# A fitted model's guesses

ML-r²SCAN+rVV10 gives Ga2TeS in Pnnm (at T = 300 K) a phonon thermal conductivity parallel to c of 7.2 W/m-K.
ML-r2SCAN predicts that K2ScAlAs4Se14 in C2 (at T = 300 K) has a phonon thermal conductivity parallel to c of 0.317 W/m-K.